Calculated results with some random noise added

zinc-blende ZnS, V_Zn-V_Zn pair; approximate HSE06 (remark: v_Zn–v_Zn(0) can rearrange into a lower defect; v_Zn–v_Zn can rearrange into a lower defect); binding energy (positive if they attract) (between neutral defects) 0.73 eV
α-Al2O3 (space group R-3c), Hf-on-Al substitution as a nearest neighbour of the V_O defect; approximate HSE06; binding energy for Hf_Al(+1) + v_O(0) → Hf_Al–v_O(+1) 0.65 eV
monoclinic ZrO2, nearest-neighbor pair of Nb at a Zr site and a Cl atom occupying an O site; approximate HSE06; equilibrium binding energy at mid-gap -0.15 eV
zinc-blende GaAs, B on Ga's site next to a vacancy of Ga; approximate HSE06 (remark: B_Ga–v_Ga can rearrange into a lower defect; v_Ga can rearrange into a lower defect); binding energy with pair and constituents neutral 0.46 eV
monoclinic HfO2, 1NN complex of the N_O substitutional defect with Sc substituting for Hf; approximate HSE06 (remark: the host may rearrange around N_O(+3)); binding energy (positive if they attract) (N_O(+3) + Sc_Hf(-1) → N_O–Sc_Hf(+2)) 1.63 eV
silicon, complex of sulfur substituting for silicon and a silicon atom at an interstitial site; approximate HSE06 (remark: S_Si–Si_i(0) has rearranged away from the named sites); equilibrium binding energy at the conduction band's bottom 4.57 eV
2H-MoS2, Nb_Mo substitution next to a Mo vacancy; approximate HSE06; pair binding energy (Nb_Mo(-1) + v_Mo(0) → Nb_Mo–v_Mo(-1)) 0.05 eV
rutile SnO2 (space group P42/mnm), nearest-neighbor pair of a vacant O site and substitutional Zn on the Sn sublattice; approximate HSE06; fixed-charge binding energy (q = +2) 1.52 eV
zinc-blende InP, substitutional S on the P sublattice beside Be replacing an In atom; approximate HSE06; stabilization energy of the pair in Be_In(-1) + S_P(+1) → Be_In–S_P(0) -0.04 eV
zinc-blende SiGe, nearest-neighbour pair of the H interstitial and an empty Si lattice site, an ordered alloy; approximate HSE06; stabilization energy of the pair in v_Si(-2) + H_i(-1) → v_Si–H_i(-3) 1.37 eV
wurtzite AlN (space group P63mc), 1NN complex of Y on the Al sublattice with Sc at a site normally held by Al; approximate HSE06; binding energy associated with Sc_Al(0) + Y_Al(0) → Sc_Al–Y_Al(0) 0.22 eV
alpha-quartz SiO2 (space group P3221), first-neighbour pair formed by P substituting for Si and Hf substituting for Si; approximate HSE06 (remark: Hf_Si–P_Si(-1) has rearranged away from the named sites; the host may rearrange around Hf_Si–P_Si(-1)); binding energy of the pair in charge state -1 1.23 eV